* Cu(110) (Fm-3m)/AgAlS2(110) (I-42d) stack: ML-r2SCAN+rVV10 (remark: this method failed a lab check) work of separation 1.54 J/m2
* La3LuO6 (R-3), O migration by the vacancy mechanism, charge: -2, path: the easiest: ML-HSE06 on a learned potential's paths migration barrier 0.75 eV
* orthorhombic CaAlCrO4 (Imma, #74): ML-r2SCAN+U mh 4.7 m0
* Al0.6875Ga0.3125As0.375P0.625–InGaP (12.5% In) heterointerface grown on InP(001): ML-HSE06 with spin–orbit coupling (remark: this method failed a lab check) valence-band offset (Al0.6875Ga0.3125As0.375P0.625 minus In0.125Ga0.875P) -0.23 eV
* tetragonal RbSn2Br5 (102) (I4/mcm, #140): ML-r2SCAN+rVV10 ionisation energy 6.22 eV
* LaScO3–La0.5Y0.5Ga0.25Sc0.75O3 heterointerface grown on SrTiO3(001): an ML model of a dielectric-dependent hybrid with spin–orbit coupling (remark: this method failed a lab check) valence-band offset (LaScO3 minus La0.5Y0.5Ga0.25Sc0.75O3) 0.06 eV
* trigonal Lu4Mg2Sc2Ge (P312, #149): ML-r²SCAN enthalpy of formation -0.19 eV/atom
* P42/mnm RuO2(101) on Fd-3m Ge(110), fit 2: ML-r2SCAN+rVV10 (remark: this method failed a lab check) work of separation 1.77 J/m2
* RuAl(110) on C-ended MoC(0001) (tungsten carbide structure): ML-r2SCAN+rVV10 (remark: this method failed a lab check) work of separation 5.91 J/m2
* hexagonal Sr5V3O13 (P63/m, #176): ML-r²SCAN αV/3 at 300 K 11.2 ×10⁻⁶ K⁻¹
* rhombohedral PH7CN2O2F6 (R-3c, #167): ML-r²SCAN mh 13.3 m0
* monolayer MoS2 on TiS2: ML-r2SCAN+rVV10 unrelaxed work of adhesion 0.28 J/m2
* monoclinic Rh3Mo (P2/m, #10): ML-r²SCAN free-carrier plasma frequency 5.69 eV
* Pm-3m ScPd3(100) on P63/mcm Ti5Si3(10-11): ML-r2SCAN+rVV10 (remark: this method failed a lab check) work of separation 4.07 J/m2
* tetragonal LiBaRhWO6 (211) (P4/nmm, #129): ML-r²SCAN surface energy σ 1.14 J/m2
* amorphous Si63B24N13 (ρ = 2.320 g/cm³): ML-r2SCAN+rVV10 (remark: a learned potential made the glass) modulus of elasticity in tension 132 GPa
* rhombohedral Y3O2 (0001) (R-3m, #166): ML-RPBE RPBE-calculated nitrogen adsorption energy ΔE_N* -2.51 eV
* hexagonal Mg19SbCN9S2 (P63/mmc, #194): ML-HSE estimated energy gap 1.58 eV
* amorphous Co60B18Nb22: ML-r²SCAN (remark: a learned potential made the glass) per-atom formation energy -0.04 eV/atom
* amorphous 39.3La2O3-18.9Al2O3-36.1ZrO2-5.7Sc2O3 (mol%): ML-r2SCAN with HSE06's shift (remark: a learned potential made the glass; this method failed a lab check) estimated Tauc gap 5.38 eV
* monolayer GeS on an Ir(100) electrode: ML-r2SCAN+rVV10 with HSE06 band edges (remark: this method failed a lab check) electron injection barrier 0.86 eV
* RhGe/3C-SiC(100) interface: ML-r²SCAN interface energy 1.24 J/m2
* Ca-doped Ni at 750 K: ML-r²SCAN Gibbs energy of GB segregation -1.60 eV
* TiN(001)–ZnTiO3(0001) interface: ML-r2SCAN+rVV10 with HSE06 band edges electron injection barrier 0.82 eV
* Cs4Rb4CaCdF12 (P-1): ML-r²SCAN enthalpy of formation -3.05 eV/atom
* Na0.5Ag0.5TaO3–KTaO3 heterointerface grown on KTaO3(001): an ML model of a dielectric-dependent hybrid with spin–orbit coupling (remark: this method failed a lab check) conduction-band offset (KTaO3 minus Na0.5Ag0.5TaO3) -0.25 eV
* monoclinic FrBaNbS4 (P21/m, #11), vacancy on the Nb sublattice, Δμ at the growth limit of lowest defect ΔHf: ML-r2SCAN+rVV10 with HSE06 band edges (remark: further charges may be stable) ΔHf (EF = E_VBM + Eg/2) 1.55 eV
* Hf4InSiC2 (P-6m2): ML-r²SCAN estimated energy gap 0.00 eV
* BaLaCuRuO6 (P-1): ML-HSE ion-clamped dielectric constant 5.98
* tetragonal Ga3Te14Mo3Pd10 (P42/mmc, #131): ML-r2SCAN+rVV10 enthalpy of formation -0.32 eV/atom
* cubic Sn3AsSe4 (P-43m, #215): ML-r²SCAN ρ(300 K) 93 uOhm cm
* tetragonal AGGS (AgGaGeS4) (I-4, #82), substitutional vanadium on the Ge site: ML-r2SCAN with HSE06 band edges (remark: further charges may be stable) (0/−1) thermodynamic transition level above the valence band edge 1.82 eV